Surrogate-model predictions

- LuMg(111) on top of TaIr3(111): ML-r2SCAN+rVV10 work of separation 3.9 J/m²
- Nb5N6(0001) on top of ZnSiO3(100): ML-r2SCAN+rVV10 (remark: this method failed a lab check: work of separation) work of separation 3.3 J/m²
- I41/amd ScPO4(110) on C2/c CaGa4O7(100): ML-r2SCAN+rVV10 work of separation 1.1 J/m²
- WN(0001) on top of K2Te(110): ML-r2SCAN+rVV10 (remark: this method failed a lab check: work of separation) work of separation 1.3 J/m²
- P4/mmm FeNi(001) on Im-3m K(111): ML-r2SCAN+rVV10 work of separation 0.9 J/m²
- SrTiO3(110) on top of Sr2B2O5(100): ML-r2SCAN+rVV10 work of separation 0.9 J/m²
- ErMg(100) on top of triclinic HfZrO4(101) [baddeleyite (-101)]: ML-r2SCAN+rVV10 (remark: this method failed a lab check: work of separation) work of separation 2.3 J/m²
- P-62m TaN(10-10) on Fm-3m Ba2MgWO6(111): ML-r2SCAN+rVV10 (remark: this method failed a lab check: work of separation) work of separation 3.2 J/m²
- RhSi(111) on top of K2Te(111): ML-r2SCAN+rVV10 (remark: this method failed a lab check: work of separation) work of separation 0.8 J/m²
- TcP3(100) on top of ferroelectric orthorhombic HfO2(100): ML-r2SCAN+rVV10 work of separation 0.8 J/m²
- Pd7Se2(001) on top of Cs2TeBr6(111): ML-r2SCAN+rVV10 (remark: this method failed a lab check: work of separation) work of separation 0.5 J/m²
- Ti2GaC(0001) on top of CaHBr(001): ML-r2SCAN+rVV10 (remark: this method failed a lab check: work of separation) work of separation 0.7 J/m²
- AlB2(0001) on top of Ti2N(110): ML-r2SCAN+rVV10 work of separation 4.8 J/m²
- Cu(100) on top of BPO4(100): ML-r2SCAN+rVV10 (remark: this method failed a lab check: work of separation) work of separation 0.5 J/m²
- BeTe(100) on top of cubic GeTe(100): ML-r2SCAN+rVV10 work of separation 0.4 J/m²
- Ga3PO7(11-20) on top of Ag2GeO3(001): ML-r2SCAN+rVV10 work of separation 2 J/m²